Ba<sub>4</sub>CaAg<sub>2</sub>AsP<sub>3</sub> [C2/c]; ML-r²SCAN+rVV10; average phonon frequency ⟨ω⟩: 127 cm^-1
Y<sub>6</sub>Hf<sub>3</sub>Mo<sub>4</sub>N<sub>15</sub> [Cc]; ML-DFT-r2SCAN; average phonon frequency ⟨ω⟩: 351 cm^-1
Ba<sub>2</sub>Sb<sub>2</sub>O<sub>5</sub> [P2<sub>1</sub>/c]; ML-DFT-r2SCAN; average phonon frequency ⟨ω⟩: 246 cm^-1
Ba<sub>4</sub>SrCeFeO<sub>10</sub> [I4/mmm]; ML-DFT-r2SCAN; average phonon frequency ⟨ω⟩: 246 cm^-1
Cu3GaAl8O15 [P1]; ML-DFT-r2SCAN; average phonon frequency ⟨ω⟩: 444 cm^-1
Dy<sub>2</sub>Cr<sub>3</sub>O<sub>12</sub> [C2/c]; ML-DFT-r2SCAN; average phonon frequency ⟨ω⟩: 407 cm^-1
RbNiAuF6 [P-31c]; ML-r²SCAN+U; average phonon frequency ⟨ω⟩: 234 cm^-1
AgNaNbOF<sub>5</sub> [Pna2<sub>1</sub>]; ML-DFT-r2SCAN; average phonon frequency ⟨ω⟩: 263 cm^-1
orthorhombic perovskite lanthanum chromite; ML-r²SCAN+U; average phonon frequency ⟨ω⟩: 339 cm^-1
platinum(II) sulfide [R-3m]; ML-r²SCAN+rVV10; average phonon frequency ⟨ω⟩: 224 cm^-1
BiAlSn<sub>2</sub>O<sub>8</sub> [Immm]; ML-DFT-r2SCAN; average phonon frequency ⟨ω⟩: 386 cm^-1
Hg<sub>2</sub>ZnSnS<sub>4</sub> [I-4]; ML-DFT-r2SCAN; average phonon frequency ⟨ω⟩: 158 cm^-1
Cu<sub>2</sub>GaGe [Cm]; ML-r²SCAN+rVV10; average phonon frequency ⟨ω⟩: 147 cm^-1
YSeO<sub>3</sub>(NO<sub>3</sub>) [Cmce]; ML-r²SCAN+rVV10; average phonon frequency ⟨ω⟩: 465 cm^-1
La2MgSiO6 [P-1]; ML-DFT-r2SCAN; average phonon frequency ⟨ω⟩: 382 cm^-1
VGaCO<sub>2</sub> [P6<sub>3</sub>/m]; ML-r²SCAN+rVV10; average phonon frequency ⟨ω⟩: 431 cm^-1
AgZnVO<sub>4</sub> [P2<sub>1</sub>/c]; ML-DFT-r2SCAN; average phonon frequency ⟨ω⟩: 336 cm^-1
Cd3Si2GeSe3 [Iba2]; ML-r²SCAN+rVV10; average phonon frequency ⟨ω⟩: 166 cm^-1
Rb<sub>2</sub>NaAgF<sub>6</sub> [Fm-3m]; ML-DFT-r2SCAN; average phonon frequency ⟨ω⟩: 195 cm^-1
RbV(SO<sub>4</sub>)<sub>2</sub> [P-31m]; ML-r²SCAN+U; average phonon frequency ⟨ω⟩: 487 cm^-1
MgAl2GeN4 [I-42m]; ML-DFT-r2SCAN; average phonon frequency ⟨ω⟩: 489 cm^-1
GeSn2O4 [P42/mbc]; ML-DFT-r2SCAN; average phonon frequency ⟨ω⟩: 318 cm^-1
Ca<sub>3</sub>Ho<sub>15</sub>Zn<sub>2</sub>In<sub>9</sub>Cu<sub>7</sub> [P4/mmm]; ML-DFT-r2SCAN; average phonon frequency ⟨ω⟩: 107 cm^-1
ordered Mg<sub>0.75</sub>Zn<sub>0.25</sub>Se [Pmn2<sub>1</sub>]; ML-DFT-r2SCAN; average phonon frequency ⟨ω⟩: 180 cm^-1